Values estimated by a neural network for materials that may not exist (not calculations):

an ML model of the study of a defect (r²SCAN, against HSE06's band edges) gives He at an interstitial site (Heᵢ) in Sc₃AlO₆ [P-1] (remark: further charges may be stable) a defect formation energy at mid-gap under the most favorable growth conditions of 1.4 eV.
ML-r²SCAN predicts that an amorphous SiO₂/HfO₂ gate stack with 3.6×10¹⁴ cations/cm² in its 50% C–50% Y oxide dipole layer (remark: a learned potential made the glass; this method failed a lab check; the HfO2 is largely crystalline) has a ΔVT of -0.42 V.